Na₂HgPbF₈ [F222] was studied in ML-DFT (r2SCAN), where its electron effective mass equals 0.70 m_0.

Within ML-r2SCAN+rVV10, Pnnm RuP2(101) on P6/mmm HfB2(10-11) (remark: this method failed a lab check) is found to have a work of separation (WoS) of 3.43 J/m^2.

Within ML-r2SCAN+rVV10, the Li(110)/AuSn(0001) interface (remark: this method failed a lab check) is found to have a work of separation (WoS) of 2.27 J/m^2.

YMg₂MnH₈ [P3̄m1] was studied in ML-DFT (r2SCAN), where its predicted E_gap equals 1.10 eV.